{"formula": "Mn2Fe3NiSi2", "sg": "No. 134", "xc": "ML-r²SCAN", "ħω_p,min [eV]": 2.18}
{"formula": "Ra6HgAs2", "sg": "No. 12", "xc": "ML-r²SCAN", "ħω_p,min [eV]": 0.84}